These calculated values have been blurred a little, so none is exact.

Property: metastable ε(2+/+) − Ev; system: the Ge_Al-Ge_Al associate in α-Al2O3; approximate HSE06 hybrid DFT value: about 5.76 eV.
In approximate r2SCAN meta-GGA, the metastable ε(−/2−) − Ev associated with the Ge_Zr-Ge_Zr associate in m-ZrO2 is about 2.86 eV.
The approximate r2SCAN meta-GGA data give the metastable ε(2+/+) − Ev for the point defect V_O in InGaZnO4 (P2/m, ordered alloy) as 1.81 eV.
For the H_i-La_Hf associate in hafnon (HfSiO4), approximate HSE06 hybrid DFT gives the metastable ε(0/−) − Ev as 6.00 eV.
When a vacancy of Ge next to a vacancy of O in alpha-quartz GeO2 (P3121) (remark: v_Ge–v_O can rearrange into a lower defect) is treated with approximate r2SCAN meta-GGA, the metastable ε(−/2−) − Ev is 2.93 eV.
The approximate r2SCAN meta-GGA prediction for the metastable ε(2+/+) − Ev of the H_i-H_i associate in corundum (Al2O3) is 5.19 eV.
Our approximate r2SCAN meta-GGA estimate of the metastable ε(3−/4−) − Ev for the Ca_Hf-Ba_Hf associate in monoclinic HfO2 (P21/c) is about 1.93 eV.
The metastable ε(0/−) − Ev for interstitial F next to interstitial H in monoclinic ZrO2 (P21/c) (remark: F_i–H_i can rearrange into a lower defect), according to approximate r2SCAN meta-GGA, is 4.49 eV.
Note on the point defect V_O in sinoite (Si2N2O): metastable ε(+/0) − Ev with approximate r2SCAN meta-GGA is 0.98 eV.
